Machine-learning estimates, not calculations

At the ML-predicted HSE06 hybrid DFT level, a complex of the vanadium interstitial and a Cu-on-Hf substitution in polar orthorhombic hafnia in Pca2_1 (remark: shallow levels aren't counted) shows a transition level above valence band (-4/-5) of 5.93 eV.

According to surrogate HSE06, interstitial Sn atoms, q = +4 in 4H-SiC has a hopping barrier for long-range diffusion of 3.6 eV.

At the ML-predicted HSE06 level, the Ga_Si-Mg_Si complex in β-Si3N4 in P63/m (remark: shallow levels aren't counted) shows a ε(+1/0) referenced to the valence band edge of 0 eV.

According to estimated HSE06, substitutional germanium on the aluminum sublattice next to substitutional yttrium on the aluminum sublattice in theta-Al2O3 has a binding energy in the neutral charge state of 0.16 eV.

According to estimated HSE06, the Te_O substitutional defect paired with one Ni atom in an interstitial position at nearest-neighbour distance in monoclinic ZrO2 in P21/c (remark: shallow levels aren't counted) has a (+4/+2) level measured from the valence band maximum of 1.48 eV.

At the estimated HSE06 level, In in place of one Ga atom paired with a C_i interstitial in zinc-blende GaAs in F-43m (remark: shallow levels aren't counted) shows a (0/-1) level measured from the valence band maximum of 1.1 eV.

According to ML-HSE06, a complex of gallium replacing a nitrogen atom and a beryllium atom at an interstitial site in wurtzite GaN (remark: shallow levels aren't counted) has a location of ε(+4/+3) above the valence band edge of 0.47 eV.

According to ML-predicted r2SCAN, the La_C–V_C complex in the +3 charge state in C in Fd-3m (diamond-cubic) has a hopping barrier for long-range diffusion of 8.81 eV.

At the estimated HSE06 level, the C_O-Se_O pair in alpha-quartz SiO2 shows a binding energy for E_F pinned at the conduction band's bottom of 1.22 eV.

According to ML-estimated HSE06, the Ga_Al-H_i complex in wurtzite AlN (remark: shallow levels aren't counted) has a +1/-1 level, VBM-referenced of 3.28 eV.

At the ML-predicted HSE06 level, Ga substituting for Ge as a nearest neighbour of the O interstitial in germanium shows a neutral-state association energy of 0.12 eV.

According to ML-HSE06, substitutional C on the As site with the P_In substitutional defect as its nearest neighbour in CuAu-I ordered InGaAs2 in P-4m2 (an ordered alloy) has a binding energy at E_F = mid-gap of 0.65 eV.